ML estimates for real and hypothetical materials (not first-principles results)

With ML-r2SCAN+rVV10, we obtain for amorphous Sc62Si38 oxynitride with 50% N (remark: a learned potential made the glass) a Young's modulus of 147 GPa.
Calculations on amorphous Ta48Ti38Ge14 oxide with ML-r2SCAN+rVV10 (remark: a learned potential made the glass) yield a Young's modulus of 93 GPa.
Calculations on amorphous ZrO₂-HfO₂-SiO₂ (molar ratio 64:27:9) with ML-r2SCAN+rVV10 (remark: a learned potential made the glass) yield a Young's modulus of 135 GPa.
With ML-r2SCAN+rVV10, we obtain for amorphous Lu₀.₅₁Ta₀.₄₉O₁.₅₇N₀.₂₈ (remark: a learned potential made the glass) a Young's modulus of 118 GPa.
Calculations on amorphous Zn50S20W20Si10 oxide with ML-r2SCAN+rVV10 (remark: a learned potential made the glass) yield a Young's modulus of 52.3 GPa.
With ML-r2SCAN+rVV10, we obtain for amorphous Zr40P32Ta28 oxide (remark: a learned potential made the glass) a Young's modulus of 82 GPa.
With ML-r2SCAN, we obtain for Mo₄₉Al₂₆Ge₁₃Si₁₂ glass (remark: a learned potential made the glass; the modulus is about 15% above a fully relaxed glass's) a Young's modulus of 169 GPa.
With ML-r2SCAN+rVV10, we obtain for amorphous Ta57Ti34Si9 oxide (remark: a learned potential made the glass) a Young's modulus of 94 GPa.
Calculations on amorphous Al₀.₇₃Mg₀.₂₇O₀.₈N₀.₃₈ with ML-r2SCAN+rVV10 (remark: a learned potential made the glass) yield a Young's modulus of 166 GPa.
Calculations on amorphous Nb₀.₆₇Pb₀.₃₃O₁.₅₃N₀.₃₁ with ML-r2SCAN+rVV10 (remark: a learned potential made the glass) yield a Young's modulus of 62 GPa.
With ML-r2SCAN+rVV10, we obtain for amorphous In23Te77 (remark: a learned potential made the glass) a Young's modulus of 22.3 GPa.
With ML-r2SCAN+rVV10, we obtain for amorphous SiO₂–Ta₂O₅–In₂O₃–SnO₂ (45 mol% SiO₂, 16.6 mol% Ta₂O₅, 15.9 mol% In₂O₃, 22.5 mol% SnO₂) (remark: a learned potential made the glass) a Young's modulus of 87 GPa.
Calculations on amorphous Te₅₉Ga₄₁ with ML-r2SCAN+rVV10 (remark: a learned potential made the glass) yield a Young's modulus of 30.9 GPa.
Calculations on amorphous S₅₀Se₅₀ with ML-r2SCAN+rVV10 (remark: a learned potential made the glass) yield a Young's modulus of 11.1 GPa.
Calculations on amorphous Si₀.₇Mg₀.₁₂Al₀.₁₁B₀.₀₇O₀.₇₂N₀.₇₂ with ML-r2SCAN+rVV10 (remark: a learned potential made the glass) yield a Young's modulus of 156 GPa.
With ML-r2SCAN+rVV10, we obtain for amorphous Ga₂O₃–SiO₂–Ta₂O₅ (49.2 mol% Ga₂O₃, 43.8 mol% SiO₂, 7 mol% Ta₂O₅) (remark: a learned potential made the glass) a Young's modulus of 85 GPa.
With ML-r2SCAN+rVV10, we obtain for amorphous Te39Bi31Zr22Hf8 oxide (remark: a learned potential made the glass) a Young's modulus of 56 GPa.
With ML-r2SCAN+rVV10, we obtain for amorphous Al73Lu27 oxide (remark: a learned potential made the glass) a Young's modulus of 136 GPa.
With ML-r2SCAN+rVV10, we obtain for amorphous SnO₂–In₂O₃–Ga₂O₃–ZnO (57.9 mol% SnO₂, 18.4 mol% In₂O₃, 13.2 mol% Ga₂O₃, 10.5 mol% ZnO) (remark: a learned potential made the glass) a Young's modulus of 119 GPa.
Calculations on amorphous As5Te79Se16 with ML-r2SCAN+rVV10 (remark: a learned potential made the glass) yield a Young's modulus of 18.2 GPa.
Calculations on amorphous Te₄₁S₂₃Se₁₉As₁₇ with ML-r2SCAN+rVV10 (remark: a learned potential made the glass) yield a Young's modulus of 16.6 GPa.
Calculations on amorphous Fe88La12 oxynitride with 27% N with ML-r2SCAN+rVV10 (remark: a learned potential made the glass) yield a Young's modulus of 103 GPa.
With ML-r2SCAN, we obtain for Zr₅₂Cu₄₈ glass (remark: a learned potential made the glass; the modulus is about 15% above a fully relaxed glass's) a Young's modulus of 75 GPa.
Calculations on amorphous Ta₂O₅-TeO₂-WO₃ (molar ratio 73.9:19.1:7) with ML-r2SCAN+rVV10 (remark: a learned potential made the glass) yield a Young's modulus of 84 GPa.
Calculations on amorphous Si95Ni5 oxynitride with 42% N with ML-r2SCAN+rVV10 (remark: a learned potential made the glass) yield a Young's modulus of 144 GPa.
Calculations on amorphous Zr24Si38Ca17B21 with ML-r2SCAN (remark: a learned potential made the glass; the modulus is about 15% above a fully relaxed glass's) yield a Young's modulus of 97 GPa.
Calculations on amorphous HfO₂-SiO₂-ZrO₂ (molar ratio 64:26:10) with ML-r2SCAN+rVV10 (remark: a learned potential made the glass) yield a Young's modulus of 121 GPa.
With ML-r2SCAN+rVV10, we obtain for amorphous Nb₀.₅₉Ti₀.₄₁O₁.₀₃N₀.₈₄ (remark: a learned potential made the glass) a Young's modulus of 138 GPa.
With ML-r2SCAN, we obtain for W₅₂B₂₇Ta₂₁ glass (remark: a learned potential made the glass; the modulus is about 15% above a fully relaxed glass's) a Young's modulus of 267 GPa.
With ML-r2SCAN+rVV10, we obtain for amorphous SiO₂–Ga₂O₃–B₂O₃ (81.7 mol% SiO₂, 12.4 mol% Ga₂O₃, 5.9 mol% B₂O₃) (remark: a learned potential made the glass) a Young's modulus of 59 GPa.
Calculations on amorphous In₂O₃–SnO₂–ZrO₂ (33.3 mol% In₂O₃, 53.3 mol% SnO₂, 13.3 mol% ZrO₂) with ML-r2SCAN+rVV10 (remark: a learned potential made the glass) yield a Young's modulus of 118 GPa.
Calculations on amorphous Al₂O₃–SrO–SiO₂ (43.9 mol% Al₂O₃, 44.6 mol% SrO, 11.5 mol% SiO₂) with ML-r2SCAN+rVV10 (remark: a learned potential made the glass) yield a Young's modulus of 86 GPa.